Learned estimates of DFT results for real and hypothetical materials (not calculations).

[ML-r2SCAN+rVV10 with HSE06 band edges] CuZn(110) on InTaO4(−111) (wolframite structure): electron barrier = 2.0 eV
[ML-r2SCAN meta-GGA] a-(Ga2O3)0.449(GeO2)0.304(WO3)0.246 (remark: a learned potential made the glass): static dielectric constant = 9
[ML-r2SCAN meta-GGA] PdCuZn3 (Pnma, No. 62): predicted band gap = 0.0 eV
[ML-r2SCAN meta-GGA] Ca23Zr4VO32 (Cmmm, No. 65): formation energy = -3.3 eV/atom